Output of a DFT surrogate for materials that may not exist:

compound, space group, method, cell volume per atom [Å³ per atom]
BaSc₅Ga₅Co₅, "I4/mmm, No. 139", ML-DFT (r2SCAN), 17.8